Rough figures, taken from calculations and perturbed at random

approximate r2SCAN run on Ag [Fm-3m], Ru migration by the vacancy mechanism, fcc, on Ag's site, paired with a vacancy of Ag finished: barrier to long-range migration in three dimensions = 1.47 eV
approximate HSE06 run on wurtzite ZnO [P63mc], Li on Zn's site next to Sn on Zn's site (remark: Li_Zn probably holds its hole too weakly here) finished: pairing energy (EF at midgap, isolated defects minus complex) = 0.81 eV
approximate HSE06 run on wurtzite GaN [P63mc], Cd on Ga's site next to interstitial F (remark: Cd_Ga–F_i can rearrange into a lower defect; F_i can rearrange into a lower defect) finished: pairing energy (EF at midgap, isolated defects minus complex) = -0.19 eV
approximate HSE06 run on WS2 [P63/mmc], Ru migration by the interstitial mechanism, bulk 2H, charge 0, unpaired electrons: 2 finished: ΔEm for migration in the (0 0 1) plane = 0.78 eV
approximate HSE06 run on 4H-SiC [P6_3mc], Cl_C-C_i complex (remark: Cl_C–C_i(-1) has rearranged away from the named sites) finished: pairing energy ((Cl_C-C_i)^1- formed from Cl_C^0 + C_i^1-, isolated defects minus complex) = 3.25 eV
approximate HSE06 run on 2H-MoS2 [P63/mmc], C on S's site next to W on Mo's site finished: pairing energy (EF at midgap, isolated defects minus complex) = 0.17 eV
approximate HSE06 run on tetragonal SrTiO3, Mg_Ti-Nb_Ti complex (remark: sensitive to the host's soft mode; the perfect host can distort, which the reference lacks; the host may rearrange around Mg_Ti–Nb_Ti(+1); the host may rearrange around Mg_Ti(0)) finished: pairing energy (Fermi level at the host's own trapped hole's level, isolated defects minus complex) = -0.06 eV
approximate HSE06 run on CuAu-I ordered In0.5Ga0.5As, Si_In-Zn_Ga complex, modeled as an ordered alloy finished: pairing energy (neutral pair from neutral constituents, isolated defects minus complex) = 0.81 eV